Values estimated by a neural network for known or invented materials:

Calculations on CuZnSnO4 (space group Imma) with ML-r2SCAN yield a mean electron effective mass of 1.32 m_e. With ML-r2SCAN, we obtain for PbHf2O5 (space group P21/c) a mean electron effective mass of 0.91 m_e. Calculations on Al(SeO4)F (space group Cc) with ML-r2SCAN yield a mean electron effective mass of 0.62 m_e. Calculations on LiNiCoF6 (space group P42nm) with ML-r2SCAN+U yield a mean electron effective mass of 30 m_e. Calculations on C6H14F4N2O2Zr (space group P-1) with ML-r2SCAN+rVV10 yield a mean electron effective mass of 21.3 m_e. Calculations on Zn2Sn3O8 (space group C2/m) with ML-r2SCAN yield a mean electron effective mass of 0.254 m_e. With ML-r2SCAN+rVV10, we obtain for C15H8Br2O3 (space group P-1) a mean electron effective mass of 6.4 m_e. Calculations on SrAgMgF6 (space group Pm) with ML-r2SCAN yield a mean electron effective mass of 12.7 m_e.